Estimates, from a fitted model

Columns: ML-estimated band gap [eV]; ML-estimated ΔH_f [eV/at.]
Rb$_2$RhC$_2$ is 2.14 0.01
Ta$_4$FeCoO$_{12}$ is 2.37 -2.73
Ta2Tl5Bi2AsS15 is 1.28 -0.52
CsNa$_2$TeS$_6$ is 2.26 -0.70
Sr2FePO6 is 2.29 -2.82
Na4Te0.98Se0.02O5 is 3.54 -1.78
K$_2$La$_2$P$_2$S$_9$ is 3.54 -1.46
Ag$_2$ZrSe$_3$ is 0.93 -0.80
Cs$_5$HfCoBr$_{11}$ is 2.91 -1.78
Na$_4$Ge$_4$Si$_{19}$ is 0.86 -0.05
KGaFeTe$_3$ is 0.88 -0.60
Rb$_2$TeO$_4$ is 3.58 -1.64
Ga$_8$Hg$_3$Te$_3$S$_{12}$ is 2.34 -0.68
CsTi0.59W1.41O6 is 3.33 -2.50
Cs$_2$ZnGe$_3$O$_8$ is 5.00 -2.02
Cs$_2$AgBi$_{0.52}$Sb$_{0.48}$Br$_6$ is 2.14 -1.24
ZrSe$_5$ is 0.69 -0.77
Zr$_{0.59}$Ta$_{1.41}$N$_{3.03}$O$_{0.12}$ is 1.67 -1.38
Na$_3$MoBi$_9$Cl$_6$O$_{14}$ is 2.71 -1.51
Pr$_{1.88}$Gd$_{0.12}$O$_3$ is 4.34 -3.73
TaZn$_2$FeO$_6$ (#225) is 2.33 -2.23
Ag1 I4 Tb1 is 2.95 -1.17
Ti$_{0.96}$Mg$_{0.04}$O$_2$ is 3.22 -3.26
Ge0.99Cd0.01O2 is 4.74 -1.94